Machine-learning estimates, not calculations

Formula	Method	Remark	Ideal work of separation (W_sep) [J m⁻²]
Pm-3m FeCo(110) on P2/c MgWO4(010)	ML-r2SCAN+rVV10	this method failed a lab check: work of separation	1
cubic BaSnO₃(100)/tetragonal MgSiAs₂(101)	ML-r2SCAN+rVV10	-	1.6